Estimated by a model fitted to DFT

{"compound": "fcc Ag(111)/orthorhombic Si₂CN₄(100) interface", "method": "surrogate r2SCAN+rVV10", "remark": "this method failed a lab check: work of separation", "work of separation per unit area [J/m2]": 0.9}